| Formula | Space group | Case | Theory | Remark | Result |
|---|---|---|---|---|---|
| ordered K₁.₅Na₁.₅GaF₈ | P1 | - | ML-DFT (r2SCAN) | - | E_form -2.54 eV per atom |
| Rb₄Li₃AlAs₂Te₂ | Pccm | - | ML-r2SCAN+rVV10 | - | estimated band gap 1.93 eV |
| LaCo₄Sn₂ | I4/mcm | Co–Sn exchange defect, charge: 0 | ML-DFT (r2SCAN) | - | antisite pair formation energy (nearby sites) 1.34 eV |
| ordered BeGeAs₁.₅P₀.₅ | C2 | rhodium substitutional on germanium (Rh_Ge), defect formation energy minimized over growth conditions | ML-r2SCAN with HSE06 band edges | further charges may be stable | formation energy for EF in the middle of the band gap 2.22 eV |
| BP(001) covered by TaIr | - | - | ML-DFT (r2SCAN) | - | interfacial energy γ 1.57 J m-2 |
| Pb₈Zn(BO₃)₆(0001) surface | R-3 | - | ML-r2SCAN+rVV10 | - | VBM depth below vacuum 5.22 eV |
| α-Mg₃As₂(111) surface | - | - | an ML model of the study of adsorption in HSE06+D4 (starting from r2SCAN's structures) | - | adsorption energy of hydrogen from HSE06 with the D4 dispersion correction 1.04 eV |
| Pm-3m KZnF3(110) on I41/amd HfSiO4(100) | - | - | ML-r2SCAN+rVV10 with HSE06 band edges | - | band offset VBM(KZnF₃) − VBM(HfSiO₄) -0.48 eV |
| glassy Hf-Mg (18 at.% Mg, balance Hf) | - | - | ML-r2SCAN+rVV10 | a learned potential made the glass | E-modulus 81 GPa |
| AgBiSe₂ | Fd-3m | native silver interstitial (Agᵢ), defect formation energy minimized over growth conditions | ML-r2SCAN+rVV10 with HSE06 band edges | further charges may be stable | formation energy for EF in the middle of the band gap 0.73 eV |
| ordered In₁.₇₅Ga₀.₂₅O₃ | C2/c | chlorine substitutional on oxygen (Cl_O) | ML-r2SCAN with HSE06 band edges | further charges may be stable | E(+/0) - E_VBM 2.66 eV |
| Ni5HfO4(MnO3)2 | Pnma | neutral O vacancy, O-rich | ML-r2SCAN+U | - | defect formation energy 3.55 eV |
| Cu₈Ti₁₅MoO₄₀ | P1 | - | ML-DFT (r2SCAN) | - | modulus of rigidity (G) 59 GPa |
| Hf2YN | Immm | (101) surface | ML-DFT (r2SCAN) | - | WF 3.36 eV |
| Li₂FeO₂ | C2/m | - | ML-r2SCAN+U | - | modulus of rigidity (G) 59 GPa |
| Sr2Ga5Ge3 | C2/m | - | ML-DFT (r2SCAN) | - | intraband plasma frequency 4.05 eV |